CaLaPt2P2 (space group No. 164) was studied in ML-r2SCAN, where its plasma energy in r2SCAN equals 3.99 eV.
Within ML-r2SCAN+rVV10, Rb5AtCl4 (space group No. 12) is found to have an electron effective mass of 0.40 electron masses.
Within ML-r2SCAN with HSE06's shift, amorphous Ta53Sr24Fe20Si3 oxide (remark: a learned potential made the glass; this method failed a lab check) is found to have a predicted Tauc gap of 4.54 eV.
Within ML-r2SCAN+rVV10, 1L SnO contacted by Au(111) is found to have a unrelaxed work of separation of 1.12 J/m².